Estimates for ideal, clean interfaces

Q: What does estimated r²SCAN+rVV10 give for AlInN<sub>2</sub> (100) [wurtzite (11-20)] covered by InVO<sub>4</sub> (011)?
A: The W<sub>sep</sub> is 2.38 J m-2.

Q: What does estimated r²SCAN+rVV10 give for HfGeTe<sub>4</sub> (010) covered by Pt (100) (remark: this method failed a lab check: work of separation)?
A: The W<sub>sep</sub> is 1.44 J m-2.